In0.875Ga0.125As0.5Sb0.5/In0.1875Al0.8125Sb on In0.1875Al0.8125Sb(001) | ML-HSE06 + spin-orbit coupling (remark: this method failed a lab check) | electron barrier from the first layer into the second 1.25 eV
AlAs₁₋ₓPₓ (x = 0.4375)/AlₓGa₁₋ₓAs (x = 0.125), coherently strained to (110)-oriented GaAs | ML-HSE06 + spin-orbit coupling (remark: this method failed a lab check) | electron barrier from the first layer into the second 0.12 eV
In₀.₁₈₇₅Al₀.₁₂₅Ga₀.₆₈₇₅N/InₓAl₁₋ₓN (x = 0.25), coherently strained to (0001)-oriented Al₀.₆₈₇₅Ga₀.₃₁₂₅N | ML-HSE06 + spin-orbit coupling (remark: this method failed a lab check) | electron barrier from the first layer into the second 0.42 eV
Si₁₋ₓGeₓ (x = 0.1875)/Si₁₋ₓGeₓ (x = 0.875), coherently strained to (001)-oriented Si₀.₅Ge₀.₅ | ML-HSE06 + spin-orbit coupling (remark: this method failed a lab check) | electron barrier from the first layer into the second 0.49 eV